Approximate values: calculated results with some random noise added.

For reference, the approximate r2SCAN+rVV10 with HSE06 band edges Ev(film) - Ev(substrate) for Bi₂In₄S₉(001) [P2₁/m] on top of LaTaO₄(001) [P2₁/c] is about 1.95 eV.
The approximate r2SCAN+rVV10 with HSE06 band edges number for the Ev(film) - Ev(substrate) of BiF₃(010) [Pnma] on top of HgCdTe₂(001) [P4̄m2] [zincblende (100)] is -4.3 eV.
System: migration of the S_N–V_N pair in zinc-blende BN (F4̄3m, 2+ charge state); functional: approximate hybrid DFT (HSE06); peak energy of the highest guest-atom jump: 5.3 eV.
Applied to the junction between AlGaSb (56.25% Al) and Zn₀.₁₈₇₅Cd₀.₈₁₂₅Se₀.₇₅Te₀.₂₅ on GaSb(110) (remark: this method failed a lab check: barrier for electrons), approximate HSE06+SOC gives the Ec(second layer) - Ec(first layer) as -1.1 eV.
Our approximate r2SCAN+rVV10 with HSE06 band edges estimate of the p-SBH for Pnma IrSi(010) on I-42d ZnSiAs2(101) (remark: this method failed a lab check: a barrier's change between two metals on one substrate) is 0.64 eV.
With the approximate r2SCAN with hybrid band edges functional, the valence-band offset ΔEv (barrier for holes) for a-La₀.₇Sc₀.₃O₁.₀₉N₀.₂₇ deposited on 4H-SiC (remark: a learned potential made the glass) works out to 0.6 eV.
For reference, the approximate DFT (r2SCAN) bulk-to-interface segregation energy ΔE_seg (Si₀.₅Ge₀.₅ bulk reference) for interstitial lithium at the interface of Si₀.₅Ge₀.₅ grown on (001)-oriented germanium (1.55·10¹⁴ at./cm²) (remark: the alloy is an ordered stand-in) is 0.12 eV.
